Neural-network predictions (not calculations)

Compound & Symmetry & Method & Root-mean-square Fermi velocity [×10⁵ m/s] \\
\hline
MgPd5Ag2 & I4/mmm & ML-r2SCAN & 4.6 \\
Nd12BiAs3S8 & Immm & ML-r2SCAN+rVV10 & 6.7 \\